Estimated by a model fitted to DFT

monoclinic Pt6Si5 (001)/trigonal SrMg2Sb2 (0001) / surrogate r2SCAN+rVV10 (remark: this method failed a lab check: work of separation) / interfacial work of separation 1.66 J m⁻²
P63/mmc LaSeF(10-10) on I-42d AgGaSe2(110) / surrogate r2SCAN+rVV10 / interfacial work of separation 0.47 J m⁻²